Estimates, from a fitted model

Each compound, then its ML-estimated thermal conductivity λ [W/(cm K)]
YbWO4F [P-1] 0.0293
Sc2BaS4 0.0203
K2Co3S4 0.0242
Na2MgO2 0.076
Ca2.958Mn0.003Fe0.099Al1.94Si2.76Ge0.24O12 0.065
Mn2AlMo [Fm-3m] 0.154
Si0.49Ge0.51Bi2O5 0.0132
Cs3Bi2I6Br3 0.00201